Calculated results with some random noise added

- monoclinic HfO2, N on O's site next to interstitial H: approximate HSE06 (remark: the host may rearrange around N_O–H_i(+5); N_O–H_i(+5) may not be converged) +5/+2 thermodynamic level (from VBM) 1.01 eV